Estimates, from a fitted model

For each compound: ML-estimated electronic permittivity; ML-estimated bulk modulus B [GPa]; ML-estimated highest optical phonon frequency [cm⁻¹]
CeIn2N3, 8, 134, 610
BaHfSe3, 8, 62, 250
SrK2SnS4, 4.2, 24.1, 350
LiCdAs, 11, 52, 260
LaYbTl4Te9, 15, 33.1, 180
Zn0.3Ni0.7MoO4, 4.4, 109, 940
Ge2TeF8, 2.4, 19.0, 720
RbK24GdSi3Se20, 3.6, 19.1, 370
Rb0.96Cs0.04GeNbS5, 5.9, 25.0, 490
cadmium monochloride, 4.2, 23.1, 230
AlSnSe3, 8, 33.9, 390
Li4ZnO3, 3.0, 82, 630
BaCu3Ge4O12, 3.6, 92, 870
Y4Ti(TeO)4, 9, 50.0, 560
Sr2TaCoO6, 4.8, 173, 850
GdCoO3, 6.4, 177, 670